Machine-learning estimates, not calculations

ML-HSE06 gives substitutional Fe on the Ga sublattice beside C in place of one O atom in β-Ga2O3 (C2/m) a binding energy (positive if they attract) (C_O(+3) + Fe_Ga(0) → C_O–Fe_Ga(+3)) of 0.77 eV. ML-estimated HSE06 gives substitutional Be on the Al site and Cd occupying one Al site side by side in α-Al2O3 a binding energy of the +1 complex of 0.7 eV. estimated HSE06 gives C on Ga's site next to Ta on Ga's site in zinc-blende GaAs (F-43m) a binding energy, neutral complex from neutral partners of 0.48 eV. estimated HSE06 predicts that a complex of a F_i interstitial and an O_i interstitial in monoclinic ZrO2 (P21/c) has a binding energy (positive if they attract) (F_i(0) + O_i(+1) → F_i–O_i(+1)) of 1.04 eV. surrogate HSE06 predicts that the first-neighbour pair formed by a single Cr interstitial and the Re_Ga substitutional defect in wurtzite GaN has a complex binding energy, Re_Ga(0) + Cr_i(0) → Re_Ga–Cr_i(0) of 1.65 eV. ML-HSE06 predicts that the nearest-neighbour pair of an extra Ni atom between lattice sites and the Sr-on-Hf substitution in monoclinic HfO2 (P21/c) has a charge-conserving binding energy for Sr_Hf(-2) + Ni_i(0) → Sr_Hf–Ni_i(-2) of 0.45 eV. ML-predicted HSE06 gives As on N's site next to W on Al's site in wurtzite AlN (P63mc) an equilibrium binding energy at mid-gap of 0.86 eV. ML-predicted HSE06 predicts that Bi occupying one C site with O at a site normally held by C as its nearest neighbour in 4H-SiC has a binding energy evaluated at the valence band's top of -0.59 eV. ML-HSE06 gives substitutional As on the O sublattice next to Na in place of one In atom in bixbyite In2O3 (Ia-3) a charge-neutral pair binding energy of 4.38 eV.